Estimated by a model fitted to DFT

{"formula": "alpha-quartz silica", "case": "Ge incorporated on the Si sublattice complexed with Li incorporated on the Si sublattice (Ge_Si–Li_Si)", "xc": "ML-hybrid DFT (HSE06)", "binding energy Eb for Ge_Si[0] + Li_Si[0] -> (Ge_Si-Li_Si)[0] (positive = bound) [eV]": 0.57}
{"formula": "orthorhombic disilicon dinitride oxide", "case": "migration of the Mn interstitial, charge state +3", "xc": "ML-estimated DFT (r2SCAN)", "migration barrier [eV]": 0.6}
{"formula": "4H-SiC", "sg": "P63mc", "case": "Te on Si's site next to a vacancy of Si", "xc": "ML-estimated hybrid DFT (HSE06)", "binding energy Eb for Te_Si[0] + V_Si[-] -> (Te_Si-V_Si)[-] (positive = bound) [eV]": 2.75}
{"formula": "2H-MoS2", "sg": "P63/mmc", "case": "As on Mo's site next to K on Mo's site", "xc": "surrogate hybrid DFT (HSE06)", "remark": "shallow levels aren't counted", "(2-/-) level relative to the valence band maximum [eV]": 0.68}
{"formula": "AlN", "sg": "P63mc", "case": "Sc migration by the interstitial mechanism, wurtzite, charge +3", "xc": "estimated DFT (r2SCAN)", "migration barrier [eV]": 1.73}
{"formula": "α-quartz GeO2", "sg": "P3121", "case": "C on Ge's site next to Si on O's site", "xc": "ML-estimated hybrid DFT (HSE06)", "remark": "shallow levels aren't counted", "(2+/4+) level's depth below the conduction band minimum [eV]": 3.99}
{"formula": "corundum (alumina)", "case": "Ba incorporated on the Al sublattice complexed with Mg incorporated on the Al sublattice (Ba_Al–Mg_Al)", "xc": "ML-hybrid DFT (HSE06)", "binding energy Eb for Ba_Al[-] + Mg_Al[-] -> (Ba_Al-Mg_Al)[2-] (positive = bound) [eV]": -0.36}
{"formula": "wurtzite GaN", "sg": "P63mc", "case": "Mg on Ga's site next to a vacancy of N", "xc": "ML-estimated hybrid DFT (HSE06)", "remark": "shallow levels aren't counted", "(0/2+) level relative to the valence band maximum [eV]": 0.77}
{"formula": "rhombohedral lithium tantalate", "case": "migration of the Au interstitial, charge state +1", "xc": "ML-predicted hybrid DFT (HSE06)", "migration barrier [eV]": 1.19}
{"formula": "C", "sg": "Fd-3m", "case": "Lu on C's site next to interstitial C", "xc": "ML-hybrid DFT (HSE06)", "binding energy Eb for neutral pair from neutral constituents (positive = bound) [eV]": 3.99}
{"formula": "germanium-I", "case": "Ga substitutional complexed with an O interstitial defect (Ga_Ge–O_i)", "xc": "estimated hybrid DFT (HSE06)", "binding energy Eb for neutral pair from neutral constituents (positive = bound) [eV]": 0.12}
{"formula": "TiN", "sg": "Fm-3m", "case": "He migration by the interstitial mechanism, rock-salt", "xc": "ML-DFT (r2SCAN)", "migration barrier [eV]": 0.5}